# Properties predicted by machine learning (not simulated directly)

When amorphous As71Al15Co14 oxide is calculated with ML-r²SCAN+rVV10 (remark: a learned potential made the glass), the density is 3.96 g/cc.
When (Al$_2$O$_3$)$_{0.89}$(Lu$_2$O$_3$)$_{0.11}$ glass is calculated with ML-r²SCAN+rVV10 (remark: a learned potential made the glass), the density is 4.00 g/cc.
When 91.1HfO$_2$·4.7Al$_2$O$_3$·4.2GeO$_2$ glass is calculated with ML-r²SCAN+rVV10 (remark: a learned potential made the glass), the density is 8.90 g/cc.
We ran ML-DFT-r2SCAN on Ni$_{62}$W$_{10}$N$_{28}$ glass (remark: a learned potential made the glass) and found that its density is 9.08 g/cc.
When 48SiO$_2$·38HfO$_2$·11.7Sc$_2$O$_3$·2.2TiO$_2$ glass is calculated with ML-r²SCAN+rVV10 (remark: a learned potential made the glass), the density is 5.00 g/cc.
When amorphous Nb96Fe4 oxide is calculated with ML-r²SCAN+rVV10 (remark: a learned potential made the glass), the density is 4.17 g/cc.
We ran ML-r²SCAN+rVV10 on 46.9Ta$_2$O$_5$·43.8TiO$_2$·9.4Nb$_2$O$_5$ glass (remark: a learned potential made the glass) and found that its density is 6.34 g/cc.
When non-crystalline Fe$_{62}$Zr$_9$Si$_{18}$C$_{11}$ is calculated with ML-DFT-r2SCAN (remark: a learned potential made the glass), the density is 6.74 g/cc.
When 23.6Nb$_2$O$_5$·38.2TiO$_2$·34.4SiO$_2$·3.8Ta$_2$O$_5$ glass is calculated with ML-r²SCAN+rVV10 (remark: a learned potential made the glass), the density is 3.82 g/cc.
We ran ML-r²SCAN+rVV10 on 48.4Al$_2$O$_3$·43.8ZrO$_2$·7.8La$_2$O$_3$ glass (remark: a learned potential made the glass) and found that its density is 4.32 g/cc.
We ran ML-r²SCAN+rVV10 on 48BaO·37.7SiO$_2$·14.3La$_2$O$_3$ glass (remark: a learned potential made the glass) and found that its density is 4.96 g/cc.
We ran ML-DFT-r2SCAN on non-crystalline Ca$_{76}$Zr$_{24}$ (remark: a learned potential made the glass) and found that its density is 2.26 g/cc.
When Ni$_{50}$Nb$_3$Si$_{47}$ glass is calculated with ML-DFT-r2SCAN (remark: a learned potential made the glass), the density is 6.30 g/cc.
We ran ML-r²SCAN+rVV10 on amorphous Mo75Hf25 oxide (remark: a learned potential made the glass) and found that its density is 5.42 g/cc.
We ran ML-DFT-r2SCAN on non-crystalline W$_{41}$Co$_{38}$B$_6$P$_{15}$ (remark: a learned potential made the glass) and found that its density is 13.58 g/cc.
When 71.6SiO$_2$·9.7Al$_2$O$_3$·14.8BaO·4P$_2$O$_5$ glass is calculated with ML-r²SCAN+rVV10 (remark: a learned potential made the glass), the density is 2.82 g/cc.
We ran ML-r²SCAN+rVV10 on amorphous Ga29In26Sn23Zn22 oxide (remark: a learned potential made the glass) and found that its density is 6.16 g/cc.
We ran ML-r²SCAN+rVV10 on Hf$_{0.55}$Al$_{0.45}$O$_{0.727}$N$_{0.699}$ glass (remark: a learned potential made the glass) and found that its density is 7.46 g/cc.
We ran ML-r²SCAN+rVV10 on 24.3Y$_2$O$_3$·40.3ZrO$_2$·14.6B$_2$O$_3$·20.8HfO$_2$ glass (remark: a learned potential made the glass) and found that its density is 5.56 g/cc.
When 82.1HfO$_2$·12.6TiO$_2$·5.3Nb$_2$O$_5$ glass is calculated with ML-r²SCAN+rVV10 (remark: a learned potential made the glass), the density is 8.38 g/cc.
When Bi$_{14}$Te$_{19}$Se$_{67}$ glass is calculated with ML-r²SCAN+rVV10 (remark: a learned potential made the glass), the density is 5.18 g/cc.
We ran ML-DFT-r2SCAN on non-crystalline Fe$_{50}$Co$_{29}$B$_{21}$ (remark: a learned potential made the glass) and found that its density is 7.68 g/cc.
We ran ML-DFT-r2SCAN on amorphous Co41Hf36B23 (remark: a learned potential made the glass) and found that its density is 11.56 g/cc.
When Ge$_{43}$As$_{10}$Sb$_{21}$Se$_{26}$ glass is calculated with ML-r²SCAN+rVV10 (remark: a learned potential made the glass), the density is 5.23 g/cc.